# Approximate values from a learned model for possibly hypothetical materials (not calculations)

With ML-DFT (r2SCAN), we obtain for an AgNb gate electrode on a-HfO2, with 4.5 O/nm² at the interface (remark: a learned potential made the glass) a rigid work of separation of 2.7 J m-2.
With ML-DFT (r2SCAN), we obtain for a Tc3Y gate electrode on a-Al2O3 (remark: a learned potential made the glass) a rigid work of separation of 2.8 J m-2.